Machine-learning estimates, not calculations

We ran ML-predicted HSE06 on a complex of substitutional Te on the N site and a single O interstitial at nearest-neighbour separation in β-Si3N4 and found that its binding energy (positive if they attract) (Te_N(+1) + O_i(0) → Te_N–O_i(+1)) is 1.42 eV.

We ran estimated HSE06 on a S_O substitution paired with tellurium replacing an oxygen atom in HfO2 [Pca21] and found that its binding energy (positive if they attract) (S_O(0) + Te_O(-2) → S_O–Te_O(-2)) is 0.86 eV.

We ran ML-estimated HSE06 on the Ni_i defect in the first coordination shell of S occupying one O site in alpha-Al2O3 [R-3c] (remark: shallow levels aren't counted) and found that its thermodynamic +1/0 level above the valence band is 4.41 eV.

When Re on Zn's site next to Zr on In's site in InGaZnO4 [P2/m] (an ordered alloy) is calculated with ML-estimated HSE06 (remark: shallow levels aren't counted), the depth of the +3/+2 level below the CBM is 0.65 eV.